Al0.875In0.125P/GaP heterojunction on a (001) In0.0625Al0.9375As0.875Sb0.125 substrate by ML-HSE06 + spin-orbit coupling (remark: this method failed a lab check) => CBO (second layer relative to the first layer) 0.11 eV
ML WSi2N4/Ta(100) interface by ML-r2SCAN+rVV10 => work of separation without relaxation 0.81 J m-2
LaSi2 on AlGaN2(000-1) by ML-r2SCAN with HSE06 band edges (remark: this method failed a lab check) => Schottky barrier Φ_n 1.76 eV
Zr5TiGa2P3Pd3 in Imm2 by ML-DFT-r2SCAN => formation enthalpy -1.07 eV/atom
Ho3Cu4Al4 in Immm by ML-DFT-r2SCAN (remark: 4f levels left out) => estimated bandgap 0.00 eV
Y7Lu2Mg4B11 (11-20) in P-6m2 by ML-DFT-r2SCAN => WF 3.00 eV
Sr3LaZr10O10 in Pm by ML-DFT-r2SCAN => shear modulus μ 80 GPa
CoAl(110)/B-terminated rhenium diboride-type ReB2(0001) interface by ML-r2SCAN+rVV10 (remark: this method failed a lab check) => work of separation 3.34 J m-2